Estimates, from a fitted model

Table. ML-estimated band gap [electron volts].
Cu2CdSiSb1.6Te2.4, 0.9
Zn3Bi4Te7Se2, 0.54
Y0.25Bi0.75IO, 2.0
Cs2Se, 3.3
Sm(NaS)3, 3.2
monoclinic SnH3I (P2_1/c, #14), 4.1
Zn0.9Cd0.1S, 3.4
Ni0.08Pt0.92O, 1.1
Mg3Sb2S7, 2.1
MnIn2Se0.2S4.8Pb, 1.5
Ba7CuPt2O12, 1.6
K2Cd(GeSe3)2, 2.2
CsPr3O5, 4.3
Sn2Mo4O7, 1.5
NaVH2As2O9, 2.8
InP0.13Sb0.87, 0.20